Neural-network predictions for materials that may not exist (not first-principles results):

[ML-DFT (r2SCAN)] Ca3Cu4Si4 (space group Immm) (remark: without LO-TO splitting): highest Γ-point phonon frequency = 360 cm^-1
[ML-DFT (r2SCAN)] Mg8Be3CdO12 (space group P4/nmm) (remark: without LO-TO splitting): highest Γ-point phonon frequency = 856 cm^-1